# Machine-learning estimates (not simulated directly)

Ti$_2$CoRhAs$_2$ [Pm] by ML-HSE06 -> predicted min. direct gap 1.76 eV
Ag2PbSe2 [C2/c] by ML-HSE06 -> predicted min. direct gap 1.62 eV
Sr$_2$GaVO$_6$ [Fm-3m] by ML-HSE06 -> predicted min. direct gap 2.95 eV
NaBiO$_2$ [I4$_1$/amd] by ML-HSE06 -> predicted min. direct gap 1.60 eV
Sr$_2$CaWN$_4$ [Pmn2$_1$] by ML-r²SCAN -> predicted min. direct gap 2.59 eV
Rb$_2$CsSbBr$_6$ [Fm-3m] by ML-HSE06 -> predicted min. direct gap 3.65 eV
Pb$_{14}$H$_{13}$NS$_7$ [P2$_1$] by ML-r2SCAN+rVV10 -> predicted min. direct gap 1.63 eV
Ba4Sr8Mg21O38 [Pm] by ML-r²SCAN -> predicted min. direct gap 2.22 eV
SrP7 [P21/c] by ML-HSE06 -> predicted min. direct gap 1.89 eV
Ba3Ga3NbSi2O14 [P321] by ML-r²SCAN -> predicted min. direct gap 4.23 eV
Ag$_3$MgF$_8$ [Cm] by ML-r²SCAN -> predicted min. direct gap 0.70 eV
Nd$_{16}$GeO$_{19}$(SO$_3$)$_7$ [P1] by ML-HSE06 (remark: 4f levels left out) -> predicted min. direct gap 4.26 eV
PbSc$_2$HfW$_4$S$_{14}$ [Pbcn] by ML-r2SCAN+U -> predicted min. direct gap 1.52 eV
IrZnBa3O6 [No. 2] by ML-HSE06 -> predicted min. direct gap 1.46 eV
GePt(NbO$_4$)$_2$ [C2/m] by ML-HSE06 -> predicted min. direct gap 1.99 eV
C$_{20}$H$_{11}$F$_2$SeO$_2$ [P-1] by ML-HSE06 -> predicted min. direct gap 2.12 eV
AlZn2GaN2O2 [P-1] by ML-GW (G₀W₀@r2SCAN) -> predicted min. direct gap 3.39 eV
Rb$_5$CuO$_2$Te [P4/mmm] by ML-HSE06 -> predicted min. direct gap 2.28 eV
Mn$_5$Ge$_4$O$_{12}$ [C2/c] by ML-HSE06 -> predicted min. direct gap 2.44 eV
Cu2ZrI6 [Pc] by ML-r2SCAN+D4 -> predicted min. direct gap 1.37 eV
AgCaInSe$_3$ [Cm] by ML-r2SCAN+rVV10 -> predicted min. direct gap 0.63 eV
Mg$_3$O$_2$Se [P-62m] by ML-r2SCAN+rVV10 -> predicted min. direct gap 2.69 eV
C$_{14}$H$_{15}$Cl$_2$BaN$_3$ [P-1] by ML-HSE06 -> predicted min. direct gap 4.16 eV
SrTc$_5$Te$_8$ [P2$_1$/c] by ML-HSE06 -> predicted min. direct gap 0.72 eV
Li$_2$PbPuS$_4$ [P2/m] by ML-r²SCAN -> predicted min. direct gap 0.41 eV
MgAl$_2$SiAs$_4$ [I-4] by ML-r2SCAN+rVV10 -> predicted min. direct gap 1.63 eV
Bi$_3$S$_3$F$_3$ [P6$_3$/m] by ML-optB86b-vdW -> predicted min. direct gap 1.75 eV
Rb$_2$PdPt [Cmcm] by ML-HSE06 -> predicted min. direct gap 0.88 eV
Nb$_2$Co$_2$AlSb [I-42d] by ML-r²SCAN -> predicted min. direct gap 0.91 eV
Ca$_2$PtIrO$_6$ [C2/m] by ML-HSE06 -> predicted min. direct gap 1.43 eV
Al$_{12}$C$_3$N$_8$ [C2] by ML-r²SCAN -> predicted min. direct gap 2.13 eV
CaMg$_3$F$_8$ [Cm] by ML-r²SCAN -> predicted min. direct gap 7.61 eV